hexagonal HfS$_2$ (space group P6$_3$/mmc), N-for-S substitution | ML-r²SCAN+rVV10 with HSE06 band edges (remark: further charges may be stable) | (0/−1) acceptor level above the valence band 0.08 eV
NdPS (space group Pnma), F on S's site | ML-DD-RSH-CAM (remark: further charges may be stable; 4f levels left out) | (+1/0) donor level above the valence band 0.74 eV
Pb$_{0.5}$Sr$_{0.5}$HfO$_3$/LaScO$_3$ interface, coherently strained to (001)-oriented SrZrO$_3$ | an ML model of a dielectric-dependent hybrid with spin–orbit coupling (remark: this method failed a lab check) | conduction band step from the first layer to the second layer 1.15 eV
orthorhombic NbMn$_4$Si$_2$ (space group Pnnm), interchange of one Mn atom and one Si atom, charge: 0 | ML-DFT (r2SCAN) | site-exchange energy for two neighboring atoms 1.73 eV
monoclinic Ti$_4$PtRh$_4$Au$_3$ (space group P2$_1$/c) | ML-DFT (r2SCAN) | K$_0$ 198 GPa
orthorhombic VGe$_2$ (space group Immm), interchange of one Ge atom and one V atom, charge: 0 | ML-DFT (r2SCAN) | site-exchange energy for two neighboring atoms 3.21 eV
amorphous SiMgO$_x$N$_y$ (Si:Mg = 57:43, O:N = 27:73) | ML-r²SCAN with HSE06's shift (remark: a learned potential made the glass; this method failed a lab check) | estimated band gap energy by the Tauc method 4.47 eV
MoSSe monolayer (Se side down) in contact with NbN(100) | ML-r²SCAN+rVV10 | W$_{ad}$ (unrelaxed) 0.95 J/m2